{"compound": "Ga27Ge11Te59Se3 glass", "method": "ML-HSE06", "remark": "a learned potential made the glass", "estimated bandgap without tail states [eV]": 1.5}
{"compound": "CdZnGeO4", "space_group": "Pnma", "system": "carriers: electrons", "method": "ML-HSE06 with spin-orbit coupling where it matters", "electron effective mass [m_e]": 0.3}
{"compound": "S13Ge7Te80 glass", "method": "ML-r²SCAN+rVV10", "remark": "a learned potential made the glass", "formation energy [eV per atom]": 0.1}
{"compound": "LaVP2O8", "space_group": "C2", "method": "ML-r²SCAN+U", "G [GPa]": 49}